Formula & System & Theory & Remark & Result \\
\hline
amorphous Ge$_{0.32}$As$_{0.1}$Te$_{0.58}$ & - & ML-r2SCAN+rVV10 & a learned potential made the glass & Young's modulus 22.9 GPa \\
bcc tungsten & Mg at infinite dilution & ML-r2SCAN meta-GGA & - & solution enthalpy referenced to the pure solute element 1.34 eV \\